However they are worded, all statements below give machine-learned estimates of the named method's results, not calculations or measurements. Some random noise has been added.

Density functional theory with ML-predicted HSE06 hybrid DFT puts the full dissociation energy (cost of separating the cluster into a vacancy and individual dopants, all neutral) for the ZnGa3V complex in Si (silicon) at about 5.45 eV.
The table lists the ML-predicted HSE06 hybrid DFT stepwise interstitial binding energy for a single Hf interstitial held at a dopant-vacancy complex of composition B4V in diamond cubic Si (Fd-3m, no. 227) (remark: all defects neutral) as 4.91 eV.
ML-predicted HSE06 hybrid DFT puts the pair binding energy (positive if bound) for neutral pair from neutral constituents for a nearest-neighbor Cd_{Ge}–As_{Ge} pair in zinc-blende Si₀.₅Ge₀.₅ (#216, ordered alloy) at 1.5 eV.
ML-predicted HSE06 hybrid DFT predicts the binding energy Eb for neutral pair from neutral constituents (energy released on pairing) for a pair made of Ru at an interstitial site and substitutional Ga (Ru_{i}–Ga_{Ge}) in diamond-cubic germanium (Fd-3m) to be 1.4 eV.
Going by ML-predicted HSE06 hybrid DFT, the total binding energy (neutral cluster relative to all its separate neutral parts, positive if bound) for a vacancy whose nearest neighbours include one Ge and one Al in diamond cubic Si (Fd-3m, No. 227) should be about 2.15 eV.
Q: What is the ML-predicted HSE06 hybrid DFT association energy for neutral defects (positive means attraction) for an O_Ge-Hf_i pair in Ge? A: about 3.50 eV.
The interstitial trapping energy that ML-predicted HSE06 hybrid DFT assigns to a vacancy decorated with three Bi on adjacent substitutional sites in silicon-I after capturing one Li atom in an interstitial position (remark: all defects neutral) is 0.9 eV.
Density functional theory with ML-predicted HSE06 hybrid DFT puts the incremental interstitial binding energy for a single Cr interstitial trapped by a vacant site bordered by two Be in substitutional positions in silicon-I (remark: all defects neutral) at 1.8 eV.
Based on ML-predicted HSE06 hybrid DFT, the incremental binding energy (separate cluster and interstitial minus the combined complex, all neutral) for the defect in diamond cubic Si (Fd-3m) made by adding an extra Mn atom between lattice sites to a vacancy with three C on neighbouring lattice sites is estimated at 2.8 eV.
If you need the neutral-interstitial binding energy for Nb at an interstitial site attached to a monovacancy with four As substituted in its first shell in diamond cubic Si (Fd-3m), ML-predicted HSE06 hybrid DFT gives 1.4 eV.
Here the interstitial binding energy (relative to the existing neutral cluster and a distant neutral interstitial, positive if bound) for a single Nb interstitial added to a vacancy whose nearest neighbours include three S in diamond cubic Si (No. 227) is given by ML-predicted HSE06 hybrid DFT as 1.4 eV.
When a single Ag interstitial bound to the Be3V cluster in Si-I (remark: all defects neutral) is treated with ML-predicted HSE06 hybrid DFT, the interstitial-to-cluster binding energy is 4.0 eV.
For the attachment energy (one extra neutral interstitial joining a neutral cluster, positive if bound) of a complex of one vacancy and two S on adjoining lattice sites in silicon after capturing the W interstitial, ML-predicted HSE06 hybrid DFT yields about 2.33 eV.
At the ML-predicted HSE06 hybrid DFT level, the binding energy Eb (neutral defects, positive if bound) for the Ru-Zn pair (Ru_Si–Zn_Si) in diamond cubic Si is about 0.6 eV.
